Approximate values from a learned model for real and hypothetical materials (not first-principles results):

With ML-r2SCAN+rVV10, we obtain for amorphous Hf92Al8 oxynitride with 57% N (remark: a learned potential made the glass) an elastic modulus of 168 GPa.
With ML-r²SCAN, we obtain for glassy Ti39Zr24Nb37 (remark: a learned potential made the glass; the modulus is about 15% above a fully relaxed glass's) an elastic modulus of 77 GPa.
With ML-r2SCAN+rVV10, we obtain for 35WO3-30ZnO-25SiO2-10SnO2 glass (mol%) (remark: a learned potential made the glass) an elastic modulus of 55 GPa.
With ML-r2SCAN+rVV10, we obtain for 73.1Ta2O5-19.2B2O3-7.7ZnO glass (mol%) (remark: a learned potential made the glass) an elastic modulus of 84 GPa.
With ML-r2SCAN+rVV10, we obtain for Zr27Ag17Se35S21 glass (remark: a learned potential made the glass) an elastic modulus of 48.8 GPa.
With ML-r2SCAN+rVV10, we obtain for 71SiO2-23.9Al2O3-5.2K2O glass (mol%) (remark: a learned potential made the glass) an elastic modulus of 70 GPa.
Calculations on Ge14Si17S69 glass with ML-r2SCAN+rVV10 (remark: a learned potential made the glass) yield an elastic modulus of 12.0 GPa.
Calculations on glassy Ni55Hf27Mo18 with ML-r²SCAN (remark: a learned potential made the glass; the modulus is about 15% above a fully relaxed glass's) yield an elastic modulus of 124 GPa.
Calculations on Sb8Se51S41 glass with ML-r2SCAN+rVV10 (remark: a learned potential made the glass) yield an elastic modulus of 11.7 GPa.
Calculations on Zr79H15O6 glass (2.196 g/cc) with ML-r2SCAN+rVV10 (remark: a learned potential made the glass) yield an elastic modulus of 83 GPa.
With ML-r2SCAN+rVV10, we obtain for Si41N59 glass (2.782 g/cc) (remark: a learned potential made the glass) an elastic modulus of 279 GPa.
Calculations on amorphous La85Zr10Zn5 oxide with ML-r2SCAN+rVV10 (remark: a learned potential made the glass) yield an elastic modulus of 82 GPa.